# Surrogate-model predictions

| compound | method | remark | work of separation [J/m²] |
|---|---|---|---|
| 2L-Re3Se4Cl | ML-r2SCAN+rVV10 | this method failed a lab check | 0.34 |